| formula | functional | remark | electron barrier from the first layer into the second [eV] |
|---|---|---|---|
| In0.25Al0.0625Ga0.6875N–Ga0.4375Al0.5625N heterointerface grown on Al0.8125Ga0.1875N(0001) | ML-HSE06 with spin–orbit coupling | this method failed a lab check | 1.34 |
| In0.125Al0.3125Ga0.5625N–Ga0.4375Al0.5625N heterointerface grown on GaN(0001) | ML-HSE06 with spin–orbit coupling | this method failed a lab check | 0.69 |